Surrogate-model predictions for real and hypothetical materials (not first-principles results):

When Rb₄Pd₂O (rubidium palladium oxide) (space group #15) is calculated with ML-DFT-PBEsol, the electron-phonon resistivity at 300 K is 66 uOhm cm.

When LaScZn₂B₂Au₂ (space group #166) is calculated with ML-DFT-r2SCAN, the electron-phonon resistivity at 300 K is 41.0 uOhm cm.

When Ca₃MnN₃ (calcium manganese nitride) (space group #176) is calculated with ML-DFT-PBEsol, the electron-phonon resistivity at 300 K is 125 uOhm cm.

When ZrV intermetallic (space group #221) is calculated with ML-DFT-r2SCAN, the electron-phonon resistivity at 300 K is 65 uOhm cm.

We ran ML-PBEsol + SOC on TaCo₃TePd (space group #2) and found that its electron-phonon resistivity at 300 K is 91 uOhm cm.

We ran ML-DFT-r2SCAN on Ba2PdZn (space group R3m) and found that its electron-phonon resistivity at 300 K is 38.1 uOhm cm.

When Ca2SnGe2 (space group P4/mbm) is calculated with ML-DFT-r2SCAN, the electron-phonon resistivity at 300 K is 38.9 uOhm cm.

We ran ML-PBEsol + SOC on YbAuAg intermetallic (space group #186) and found that its electron-phonon resistivity at 300 K is 16.0 uOhm cm.